# Neural-network predictions for possibly hypothetical materials (not first-principles results)

Task: estimate the ML-r²SCAN+rVV10 result for PbB4O7 (I-4m2).
Answer: mass density 5.7 g/cm³

Q: What does ML-r2SCAN give for Mn$_{3}$Sn (No. 65)?
A: The mass density is 7.2 g/cm³.

Task: estimate the ML-r2SCAN result for SrCoPH (P4/nmm).
Answer: mass density 4.8 g/cm³

Task: estimate the ML-r2SCAN result for Zr3Cu2RhZn3 (P-62m).
Answer: mass density 8.0 g/cm³